InAsSb (Sb fraction 0.0625)/AlGaAs (Al fraction 0.25) interface grown on InAs(001) by ML-HSE06 + SOC -> predicted band gap E_g of Al0.25Ga0.75As 0.46 eV
AlGaAs (Al fraction 0.25)/Al0.3125Ga0.6875As0.625P0.375 interface grown on GaAs(001) by ML-HSE06 + SOC -> predicted band gap E_g of Al0.3125Ga0.6875As0.625P0.375 1.9 eV